# Properties predicted by machine learning (not first-principles results)

Formula & Space group & Theory & r2SCAN band gap without spin-orbit coupling [eV] \\
\hline
ZrSr$_8$Si$_3$O$_{16}$ & R3m, #160 & ML-DFT (r2SCAN) & 4.50 \\
SbPS$_3$ & Pnma, #62 & ML-DFT (r2SCAN) & 1.33 \\
Te$_2$SeSF$_4$ & P2$_1$, #4 & ML-DFT (r2SCAN) & 2.40 \\
SiH9C5ClO6 & C2 & ML-DFT (r2SCAN) & 5.44 \\